All values below are estimates from a machine-learned model of what the named method would give, not calculations or measurements. Some random noise has been added.

The surrogate HSE06 prediction for the capture energy (drop in energy on adding one neutral interstitial to the neutral cluster) of the vacancy-centred Se3V cluster in diamond cubic Si with one Ag atom in an interstitial position attached is 2.7 eV.
System: interstitial F next to interstitial vanadium in diamond cubic Si (Fd-3m); functional: surrogate HSE06; pairing energy (positive = bound) for neutral defects: 1.25 eV.
For the incremental interstitial binding energy of a single Ru interstitial trapped by a single PV defect in diamond-cubic Ge (remark: all defects neutral), surrogate HSE06 yields 4.1 eV.
Estimated interstitial binding energy (relative to the existing neutral cluster and a distant neutral interstitial, positive if bound) for a vacant site bordered by four Se in substitutional positions in diamond cubic Si (Fd-3m) after capturing interstitial N (surrogate HSE06): 0.16 eV.
For Fe on Ge's site next to interstitial Zr in diamond-cubic Ge (Fd-3m), surrogate HSE06 gives the binding energy (positive if they attract) (between neutral defects) as 2.4 eV.
The surrogate HSE06 result for the stepwise interstitial binding energy of one Ta atom in an interstitial position held at the As2V cluster in Ge (remark: all defects neutral) is 2.7 eV.
The surrogate HSE06 functional places the pair binding energy for neutral defects (energy cost of separating the pair) for the complex formed by iron substituting for germanium and vanadium substituting for silicon in zinc-blende Si0.5Ge0.5 (F-43m, #216, ordered mixed crystal) at 2.03 eV.
In the case of Mo on Ge's site next to interstitial C in diamond-cubic Ge (Fd-3m), the E_bind (> 0 is attractive) for neutral defects from surrogate HSE06 is 2.73 eV.
The surrogate HSE06 data give the E$_{b}$ (isolated defects minus complex) for neutral pair from neutral constituents for the Ag$_{\mathrm{Si}}$-Re$_{\mathrm{Si}}$ complex in Si-I as 0.4 eV.
We consider Nb at an interstitial site attached to a vacant site bordered by three S in substitutional positions in diamond cubic Si (Fd-3m) (remark: all defects neutral), for which the surrogate HSE06 interstitial-to-cluster binding energy is 1.4 eV.
Our surrogate HSE06 estimate of the binding energy (positive if they attract) (between neutral defects) for a defect pair of Y substituting for Si and interstitial C in zinc-blende SiGe (an ordered alloy) is 1.5 eV.
For the SnZn3V complex in diamond cubic Si (Fd-3m), the surrogate HSE06 cluster binding energy (isolated neutral vacancy and dopants minus the neutral cluster) is 6.34 eV.
At the surrogate HSE06 level, the pairing energy for neutral pair from neutral constituents (positive = bound) for the Ni_Ge–Sb_Ge pair in zinc-blende Si0.5Ge0.5 (ordered alloy) is 1.6 eV.
Density functional theory with surrogate HSE06 puts the binding energy (positive if they attract) (between neutral defects) for the hydrogen–scandium complex (H(Si)–Sc(Si)) in silicon-I at 3.2 eV.
The surrogate HSE06 value of the binding energy (positive if they attract) (between neutral defects) for the (Al_{i} + Cr_{i}) complex in zinc-blende SiGe (#216, ordered alloy) is 1.1 eV.
Next is a nearest-neighbor W_{i}–H_{i} pair in α-Ge, where surrogate HSE06 puts the association energy (neutral defects, positive if bound) at about 1.6 eV.
Estimated binding energy (positive if they attract) (between neutral defects) for the Bi(Si)–Ag(Ge) center in zinc-blende SiGe (F-43m, No. 216, ordered alloy structure) (surrogate HSE06): 1.6 eV.
